Values estimated by a neural network for known or invented materials (not calculations)

We ran ML-r2SCAN+rVV10 with HSE06 band edges on hexagonal CuAlO2(11-20) covered by fcc Pt(110) (remark: this method failed a lab check) and found that its n-type SBH is 2.24 eV.
We ran ML-r2SCAN+rVV10 with HSE06 band edges on cubic Li3Sb(100) covered by tetragonal Ti2N(111), fit 2 (remark: this method failed a lab check) and found that its n-type SBH is 0.31 eV.
We ran ML-r2SCAN+rVV10 with HSE06 band edges on Pnma NiSi(111) on Pnma SrY2O4(001) (remark: this method failed a lab check) and found that its n-type SBH is 1.70 eV.
We ran ML-r2SCAN+rVV10 with HSE06 band edges on hexagonal CdS(11-20) covered by orthorhombic Cu2SnTe3(010), fit 2 (remark: this method failed a lab check) and found that its n-type SBH is 0.41 eV.
We ran ML-r2SCAN+rVV10 with HSE06 band edges on fluorite CaF2(111) covered by delafossite PtCoO2(0001) (remark: this method failed a lab check) and found that its n-type SBH is 3.33 eV.
We ran ML-r2SCAN+rVV10 with HSE06 band edges on C2/m Ni3Sn4(001) on Pm-3m RbHgF3(110), fit 2 (remark: this method failed a lab check) and found that its n-type SBH is 0.27 eV.
We ran ML-r2SCAN+rVV10 with HSE06 band edges on orthorhombic AlGaN2(100) [wurtzite (11-20)] covered by cubic CoSi2(110) (remark: this method failed a lab check) and found that its n-type SBH is 1.69 eV.
When Fm-3m Cu(110) on P-31m PbSb2O6(10-12) is calculated with ML-r2SCAN+rVV10 with HSE06 band edges (remark: this method failed a lab check), the n-type SBH is 0.91 eV.
We ran ML-r2SCAN+rVV10 with HSE06 band edges on cubic GaSb(111)A covered by hexagonal Hf(10-10) (remark: this method failed a lab check) and found that its n-type SBH is 0.44 eV.
When Im-3m Fe(110) on Fm-3m CaF2(110) is calculated with ML-r2SCAN+rVV10 with HSE06 band edges (remark: this method failed a lab check), the n-type SBH is 3.15 eV.
When rhombohedral NaNO3(0001) covered by bcc Ta(111) is calculated with ML-r2SCAN+rVV10 with HSE06 band edges (remark: this method failed a lab check), the n-type SBH is 1.23 eV.
We ran ML-r2SCAN+rVV10 with HSE06 band edges on rhombohedral CdCN2(01-12) covered by α-Pt2Si(112) (remark: this method failed a lab check) and found that its n-type SBH is 2.28 eV.